At the ML model of the study of a defect (r2SCAN+rVV10, against HSE06's band edges) level, an interstitial H atom (H(i)) in scandium(III) telluride in #70 (remark: further charges may be stable) shows a defect formation energy (DFE) with E_F at the center of the band gap, under defect-favoring growth conditions of 1.75 eV. According to ML-r2SCAN with HSE06 band edges, vanadium substituting for Pd in In2 O11 Pd4 in #2 (in the growth that favours it most) (remark: further charges may be stable) has a formation energy for E_F in the middle of the band gap of 0.36 eV. According to ML-r2SCAN+rVV10 with HSE06 band edges, an interstitial H atom (H(i)) in As1 Ca1 in #189 (in the growth that favours it most) (remark: further charges may be stable) has a formation energy for E_F in the middle of the band gap of 0.74 eV. At the ML-r2SCAN+rVV10 with HSE06 band edges level, the In self-interstitial (In(i)) in Ca2 In2 Se5 in #164 (in the growth that favours it most) (remark: further charges may be stable) shows a formation energy for E_F in the middle of the band gap of 0.36 eV. According to an ML model of the study of a defect (r2SCAN, against HSE06's band edges), interstitial O in Ba3Ac2O6 in I4/mmm (remark: further charges may be stable) has a defect formation energy (DFE) with E_F at the center of the band gap, under defect-favoring growth conditions of -0.43 eV. According to ML-r2SCAN with HSE06 band edges, an interstitial Cu atom (Cu(i)) in Ga1 In3 O6 in #206 (in the growth that favours it most) (remark: further charges may be stable) has a formation energy for E_F in the middle of the band gap of 1.09 eV. At the ML-r2SCAN+rVV10 with HSE06 band edges level, O substituting for P (OP) in In2 P2 Sr1 in #194 (in the growth that favours it most) (remark: further charges may be stable) shows a formation energy for E_F in the middle of the band gap of 2.04 eV. According to ML-r2SCAN with HSE06 band edges, an interstitial H atom (H(i)) in As1 Rh1 Sb1 in #14 (in the growth that favours it most) (remark: further charges may be stable) has a formation energy for E_F in the middle of the band gap of 1.48 eV.